crystal, functional, remark, formation energy relative to the pure elements [eV/atom]
non-crystalline 27La2O3-40.5TiO2-24.3ZrO2-8.1Sc2O3 (mol%), ML-r²SCAN+rVV10, a learned potential made the glass, -3.66
non-crystalline 42.9Al2O3-30SiO2-27.1CaO (mol%), ML-r²SCAN+rVV10, a learned potential made the glass, -3.21
non-crystalline 65.5Ta2O5-27.6WO3-6.9Nb2O5 (mol%), ML-r²SCAN+rVV10, a learned potential made the glass, -2.87
non-crystalline 44.4Al2O3-38.7ZrO2-16.9Y2O3 (mol%), ML-r²SCAN+rVV10, a learned potential made the glass, -3.48